Estimated by a model fitted to DFT

rutile SnO2 (space group P42/mnm), Mg on Sn's site next to interstitial Cu by ML-HSE06 (remark: shallow levels aren't counted) => transition level above valence band (+2/+1) 0.01 eV
m-O2Zr, (Li_{i} + W_{Zr}) complex by ML-predicted HSE06 (remark: shallow levels aren't counted) => transition level above valence band (0/-1) 4.97 eV
3C-CSi, interstitial Mo diffusion, doubly positive by ML-predicted r²SCAN => migration barrier 2.41 eV
diamond (C), (Sb_{C} + Au_{C}) complex by ML-predicted HSE06 => binding energy (positive if they attract) (Au_C(-2) + Sb_C(+1) → Au_C–Sb_C(-1)) 3.52 eV
zinc-blende AsGa, (Y_{Ga} + Si_{As}) complex by ML-HSE06 => binding energy (positive if they attract) (between neutral defects) 0.13 eV
InGaZnO4 (space group P2/m), B on Zn's site next to Cd on In's site, an ordered alloy by ML-HSE06 (remark: shallow levels aren't counted) => transition level below conduction band (+1/0) 2.56 eV
alpha-quartz O2Si (space group No. 154), (O_{i} + Sr_{Si}) complex by estimated HSE06 (remark: shallow levels aren't counted) => transition level above valence band (0/-1) 2.73 eV
diamond cubic Si, (Zr_{Si} + Pt_{Si}) complex by estimated HSE06 => binding energy (positive if they attract) (Fermi level at the conduction band's bottom) 0.53 eV
wurtzite GaN (space group P63mc), interstitial Co next to interstitial Co by estimated HSE06 => binding energy (positive if they attract) (between neutral defects) 0.12 eV
β-Ga2O3 (space group C2/m), Ge on Ga's site next to Re on Ga's site by estimated HSE06 (remark: shallow levels aren't counted) => transition level above valence band (+4/+3) 1.14 eV
hexagonal BN, (V_{B} + N_{B}) complex by estimated HSE06 => binding energy (positive if they attract) (N_B(+1) + v_B(0) → N_B–v_B(+1)) 2.27 eV
ZnTe (space group F-43m), Ga on Zn's site next to Zn on Te's site by surrogate HSE06 (remark: shallow levels aren't counted) => transition level above valence band (+2/0) 1.52 eV